Calculated results with some random noise added

* wurtzite zinc oxide, Cu-Li pair (Cu_Zn–Li_i): approximate HSE06 (+/0) CTL above the VBM 1.73 eV
* beta-Si3N4 (P63/m), O on N's site next to interstitial H: approximate HSE06 binding energy of the complex (Fermi level at the valence band maximum, positive if bound) -0.72 eV
* m-hafnia, Ca-Mg pair (Ca_Hf–Mg_Hf): approximate HSE06 (remark: the host may rearrange around Ca_Hf–Mg_Hf(0); the host may rearrange around Ca_Hf(0)) binding energy of the complex (neutral pair from neutral constituents, positive if bound) 1.03 eV
* rutile germania (P4_2/mnm), As-Ga pair (As_Ge–Ga_Ge): approximate HSE06 binding energy of the complex (Fermi level in the middle of the gap, positive if bound) 0.39 eV
* m-zirconium dioxide, N-F pair (N_O–F_i): approximate HSE06 (remark: N_O–F_i(+3) can rearrange into a lower defect; the host may rearrange around N_O–F_i(+3); N_O–F_i can rearrange into a lower defect; F_i can rearrange into a lower defect) binding energy of the complex (N_O^{4+} + F_i^{-} → (N_O-F_i)^{3+}, positive if bound) 1.96 eV
* CuAu-I ordered InGaAs2 (P-4m2), Sn on In's site next to a vacancy of In, an ordered alloy: approximate HSE06 (remark: Sn_In–v_In can rearrange into a lower defect) (-/2-) CTL above the VBM 0.61 eV
* α-quartz silica, C-F pair (C_Si–F_O): approximate HSE06 (0/-) CTL above the VBM 6.02 eV
* cubic yttria (Ia-3), Ge-vacancy pair (Ge_Y–V_O): approximate HSE06 binding energy of the complex (Ge_Y^{+} + V_O^{0} → (Ge_Y-V_O)^{+}, positive if bound) 2.17 eV
* cubic boron nitride (F-43m), vacancy-mediated O diffusion on the N sublattice, zinc-blende, +2 charge state: approximate r2SCAN (remark: The guest and the vacancy have formal charges of one sign, so they may repel, and be kept together only by the definition) E_mig for 3D diffusion 6.88 eV
* monoclinic gallium(III) oxide (C2/m), vacancy-mediated Zn diffusion on the Ga sublattice, β-phase, -4 charge state: approximate r2SCAN (remark: The guest and the vacancy have formal charges of one sign, so they may repel, and be kept together only by the definition) E_mig along [0 0 1] 2.35 eV
* monoclinic ordered Hf0.5Zr0.5O2 (Pc), Ga-Y pair (Ga_Hf–Y_Zr), modeled as an ordered alloy: approximate HSE06 (0/2-) CTL above the VBM 1.64 eV
* molybdenite (molybdenum disulphide) (P6_3/mmc), Ta-vacancy pair (Ta_Mo–V_Mo): approximate HSE06 binding energy of the complex (Ta_Mo^{-} + V_Mo^{0} → (Ta_Mo-V_Mo)^{-}, positive if bound) 0.37 eV
* cubic boron arsenide (F-43m), migration of the F interstitial, zinc-blende, -1 charge state: approximate r2SCAN E_mig for 3D diffusion 0.95 eV
* cubic ordered Si0.5Ge0.5 (F-43m), migration of the Zr interstitial, ordered zinc-blende, neutral, unpaired electrons: 2: approximate r2SCAN E_mig for 3D diffusion 2.06 eV
* cubic indium phosphide (F-43m), migration of the Ge interstitial, zinc-blende, +2 charge state: approximate r2SCAN E_mig for 3D diffusion 1.2 eV
* monoclinic IGZO (P2/m), Zn-vacancy pair (Zn_Ga–V_In), modeled as an ordered alloy: approximate HSE06 (remark: the host may rearrange around Zn_Ga–v_In(-1); Zn_Ga–v_In can rearrange into a lower defect) (-/3-) CTL above the VBM 2.17 eV
* cubic zinc selenide (F-43m), migration of the Ga interstitial, zinc-blende, +1 charge state: approximate r2SCAN E_mig for 3D diffusion 0.7 eV
* bixbyite indium(III) oxide (Ia-3), C-Mg pair (C_O–Mg_In): approximate HSE06 (remark: C_O–Mg_In(+5) may not be converged; C_O–Mg_In(+3) has rearranged away from the named sites) (5+/3+) CTL above the VBM 2.2 eV
* alpha-aluminum oxide (R-3c), Ca-Hf pair (Ca_Al–Hf_Al): approximate HSE06 binding energy of the complex (neutral pair from neutral constituents, positive if bound) 7.21 eV
* zinc-blende ZnTe, P-H pair (P_Te–H_i): approximate HSE06 binding energy of the complex (P_Te^{-} + H_i^{-} → (P_Te-H_i)^{2-}, positive if bound) -0.5 eV
* c-silicon, Zn-Co pair (Zn_Si–Co_i): approximate HSE06 (+/0) CTL above the VBM 0.04 eV
* wurtzite gallium nitride (P6_3mc), Ge-Mn pair (Ge_Ga–Mn_Ga): approximate HSE06 (+/0) CTL above the VBM 0.82 eV
* 4H-SiC (P63mc), Ge on Si's site next to O on C's site: approximate HSE06 binding energy of the complex (Ge_Si^{0} + O_C^{0} → (Ge_Si-O_C)^{0}, positive if bound) 0.54 eV
* rhombohedral yttrium oxyfluoride (R-3m), migration of the Au interstitial, rhombohedral, -1 charge state: approximate r2SCAN (remark: In r2SCAN a form with the displaced host atom further from the guest, or the host further rearranged, lies up to 0.4 eV below the lowest compact form) energy barrier for migration within the (0 0 1) plane 0.7 eV
* C (Fd-3m), Al on C's site next to S on C's site: approximate HSE06 (+/0) CTL above the VBM 3.73 eV
* zinc-blende GaAs (F-43m), As on Ga's site next to As on Ga's site: approximate HSE06 (3+/2+) CTL above the VBM 0.09 eV
* B3 aluminum arsenide, C-vacancy pair (C_As–V_Al): approximate HSE06 (remark: C_As–v_Al can rearrange into a lower defect; v_Al can rearrange into a lower defect) binding energy of the complex (Fermi level at the conduction band minimum, positive if bound) -2.06 eV
* orthorhombic nickel monosilicide (Pnma), vacancy-mediated Au diffusion on the Ni sublattice, orthorhombic: approximate r2SCAN E_mig along [0 1 0] 2.56 eV
* cubic nickel (Fm-3m), migration of the He interstitial, fcc: approximate r2SCAN E_mig for 3D diffusion 0.06 eV
* diamond-cubic germanium, Sn-O pair (Sn_Ge–O_i): approximate HSE06 binding energy of the complex (Fermi level at the conduction band minimum, positive if bound) -0.12 eV
* CaF2 (Fm-3m), La on Ca's site next to Na on Ca's site: approximate HSE06 (remark: the host may rearrange around La_Ca–Na_Ca(-2)) (-/2-) CTL below the CBM 0.26 eV
* hexagonal La2O3 (P-3m1), Sr on La's site next to a vacancy of O: approximate HSE06 binding energy of the complex (Sr_La^{-} + V_O^{2-} → (Sr_La-V_O)^{3-}, positive if bound) 0 eV